ML-r²SCAN predicts that Mo2Cu3Sc6C7 (P3m1) has a phonon-limited resistivity at 300 K of 77 μΩ cm.
ML-r²SCAN+rVV10 predicts that a-(BaO)0.7(PbO)0.3 (remark: a learned potential made the glass) has a Young's modulus of 32.4 GPa.
ML-r²SCAN with HSE06's shift predicts that amorphous Sn29Te49Se22 (remark: a learned potential made the glass; this method failed a lab check) has a predicted Tauc gap of 0.45 eV.
ML-r²SCAN gives the (101) surface of OFe2Pt (P4/mmm) a work function of 4.44 eV.
ML-r²SCAN with hybrid band edges gives amorphous Nb0.7Si0.3O1.43N0.61 on monolayer MoS2 (remark: a learned potential made the glass; this method failed a lab check) an electron barrier of 0.40 eV.
ML-HSE06 predicts that KLiTiSe3 (P-31m) has a predicted band gap of 1.07 eV.
ML-r²SCAN+U predicts that manganese pyrophosphate (P21/c) (for T = 300 K) has an isotopically pure lattice thermal conductivity of 2.05 W/(m K).
ML-r²SCAN+rVV10 with HSE06 band edges predicts that the ZrSiO4(100) (zircon type)/Al(001) interface has an electron barrier of 1.48 eV.